Predictions of a model fitted to DFT for possibly hypothetical materials

formula & symmetry & case & method & remark & result \\
\hline
film of LaNi$_{2}$(110) on sodium fluoride (100) & - & - & ML-r2SCAN+rVV10 with HSE06 band edges & this method failed a lab check & electron barrier 1.8 eV \\
non-crystalline As$_{0.1}$Sb$_{0.74}$Se$_{0.16}$ & - & - & ML-r2SCAN+rVV10 & a learned potential made the glass & formation energy 0.1 eV/atom \\
Zr$_{2}$SnO$_{6}$ & P-3m1, no. 164 & - & ML-HSE06 & - & predicted band gap 4.0 eV \\
Pm-3m NdCd(111) on Pm-3m KMgF3(110) & - & - & ML-r2SCAN+rVV10 & this method failed a lab check & work of separation 0.8 J/m² \\
Sn$_{2}$MoO$_{5}$ & P2$_{1}$/c, no. 14 & neutral O vacancy, O-rich chemical potentials & ML-r2SCAN+rVV10 & - & defect formation energy 4.0 eV \\
amorphous SiO2/HfO2 with an oxide layer of 50% P and 50% Po & - & - & ML-r²SCAN & a learned potential made the glass; this method failed a lab check; the HfO2 is largely crystalline & threshold shift -1.02 V \\
Hf2ZrC2 & R-3m & - & ML-r²SCAN & - & energy of formation -0.9 eV/atom \\
monolayer WSe2 on PtTe & - & - & ML-r2SCAN+rVV10 with HSE06 band edges & this method failed a lab check & electron barrier 1.3 eV \\
La0.5Y0.5ScO3/LaAlO3 on La0.5Y0.5ScO3(001) & - & - & an ML model of a dielectric-dependent hybrid with spin–orbit coupling & this method failed a lab check & electron barrier from the first layer into the second -0.9 eV \\
MnAsO$_{3}$ & P-1, no. 2 & temp. 300 K & ML-r2SCAN+U & - & isotopically pure lattice thermal conductivity 2.9 W/(m K) \\
GdPt$_{2}$Ge$_{2}$ & P4/nmm, no. 129 & - & ML-r²SCAN & - & plasma frequency 4.4 eV \\
BiHgO3 & R3 & - & ML-r²SCAN & - & mean lattice thermal conductivity with one isotope of each element at 300 K by the Boltzmann equation in r2SCAN 1.4 W/(m K) \\
LiCd$_{3}$Te$_{4}$ & I-42m, no. 121 & - & ML-r2SCAN+rVV10 & - & bulk modulus 36 GPa \\
Ga$_{2}$AsSb(001) with a cobalt overlayer & - & - & ML-r²SCAN & - & interface energy 1.7 J/m² \\
amorphous alumina/crystalline Pt$_{3}$Nb interface & - & - & ML-r²SCAN & a learned potential made the glass; this method failed a lab check & effective work function 5.0 eV \\
PrTl$_{3}$ & Pm-3m, no. 221 & (111) slab & ML-r²SCAN & - & work function 3.6 eV \\
LiNb$_{3}$Os$_{4}$ & P4/mmm, no. 123 & (101) slab & ML-r²SCAN & - & surface energy 3.0 J/m2 \\
amorphous SiO2/HfO2 with an oxide layer of 75% Dy and 25% Rb & - & - & ML-r²SCAN & a learned potential made the glass; this method failed a lab check; the HfO2 is largely crystalline & threshold shift -0.80 V \\
LiBiGe$_{3}$Te$_{5}$ & Cm, no. 8 & - & ML-r²SCAN & - & hole mass 0.29 m_e \\
non-crystalline Ge$_{0.16}$As$_{0.19}$S$_{0.65}$ & - & - & ML-r2SCAN with HSE06's shift & a learned potential made the glass; this method failed a lab check & predicted Tauc gap 2.4 eV \\
Al$_{28}$As$_{14}$PbSe$_{21}$S & P1, no. 1 & - & ML-r2SCAN+rVV10 & without LO-TO splitting & top optical phonon 448 cm-1 \\
HfAuIn & P-62m, no. 189 & - & ML-r²SCAN & - & plasma frequency 1.8 eV \\
Cs$_{2}$RbErO$_{3}$ & C2/m, no. 12 & (010) slab & ML-RPBE & - & adsorption energy of O by RPBE 1.6 eV \\
Y3Ge5 on c-BN(110) & - & - & ML-r2SCAN with HSE06 band edges & this method failed a lab check & electron barrier 2.4 eV \\